Surrogate-model predictions

| formula | theory | work of separation [J/m²] |
|---|---|---|
| Im-3m Cs(110) on P6/mmm MgB2(10-11) | surrogate r2SCAN+rVV10 | 0.7 |
| tetragonal TiAl3(001)/rock-salt ThP(100) | surrogate r2SCAN+rVV10 | 2.03 |